Estimates from a network trained on simulations for materials that may not exist

| crystal | symmetry | case | method | remark | (0/−1) level's depth below the conduction band minimum [eV] |
|---|---|---|---|---|---|
| SrMg2As2 | P-3m1 | Li on Sr's site | ML-r2SCAN+rVV10 with HSE06 band edges | further charges may be stable | 1.92 |